Predictions of a model fitted to DFT for possibly hypothetical materials:

When Al3AsC2N18Sr3 [P312] is calculated with ML-r2SCAN, the universal elastic anisotropy index is 1.85. When Ca8Ga3Mg11N12Zn6 [P-3] is calculated with ML-r2SCAN, the universal elastic anisotropy index is 0.31. When BBa2LaV6Zn3 [Cm] is calculated with ML-r2SCAN, the universal elastic anisotropy index is 1.69. We ran ML-r2SCAN on CdFNaO6Sc2Zn2 [P-31c] and found that its universal elastic anisotropy index is 0.85. We ran ML-r2SCAN on the Li-Zn-Sn compound Li2ZnSn [F-43m] and found that its universal elastic anisotropy index is 2.43. When AlS4Sc4Se2Th3 [P-6m2] is calculated with ML-r2SCAN, the universal elastic anisotropy index is 0.49. We ran ML-r2SCAN on the Mg-Ga compound MgGa [P4/mmm] and found that its universal elastic anisotropy index is 0.248. When HfPSbTi [P-6m2] is calculated with ML-r2SCAN, the universal elastic anisotropy index is 0.77. When Ca9N2Si3 [P-3m1] is calculated with ML-r2SCAN, the universal elastic anisotropy index is 0.54. When CoO6SeSr [C2] is calculated with ML-r2SCAN+U, the universal elastic anisotropy index is 1.04. We ran ML-r2SCAN on C10Se2Te3Y10 [C2/c] and found that its universal elastic anisotropy index is 0.66. When the hafnium bismuth antimonide Hf2BiSb [P63/mmc] is calculated with ML-r2SCAN, the universal elastic anisotropy index is 1.38. We ran ML-r2SCAN on the Ca-Mn-In compound CaMn6In6 [P6/mmm] and found that its universal elastic anisotropy index is 0.085. When the chromium nickel germanide Cr2Ni3Ge2 [R3m] is calculated with ML-r2SCAN, the universal elastic anisotropy index is 1.34. We ran ML-r2SCAN on the Ag-Al compound Ag5Al4 [Immm] and found that its universal elastic anisotropy index is 1.10. We ran ML-r2SCAN on the Ba-Rh-Al compound Ba2Rh2Al [Immm] and found that its universal elastic anisotropy index is 1.30. When Bi12PdO20 [I23] is calculated with ML-r2SCAN, the universal elastic anisotropy index is 0.30. We ran ML-r2SCAN on the Y-Al-Ga-Pt compound Y5Al9GaPt2 [Cmmm] and found that its universal elastic anisotropy index is 0.222. When the magnesium zirconium titanium carbide Mg4Zr3Ti9C4 [Pm-3m] is calculated with ML-r2SCAN, the universal elastic anisotropy index is 0.156. We ran ML-r2SCAN on Ca3Ni2Cu2As4 [P-3m1] and found that its universal elastic anisotropy index is 0.30. When the Os-Fe-Ga compound Os2FeGa8 [P4/mmm] is calculated with ML-r2SCAN, the universal elastic anisotropy index is 0.39. We ran ML-r2SCAN on Ca2LuOsS6 [P31] and found that its universal elastic anisotropy index is 0.33. We ran ML-r2SCAN on the Hf-Rh-In-Sn compound Hf3Rh3InSn2 [Amm2] and found that its universal elastic anisotropy index is 0.47. When Zr2Zn7CuGe6 [P1] is calculated with ML-r2SCAN, the universal elastic anisotropy index is 0.43.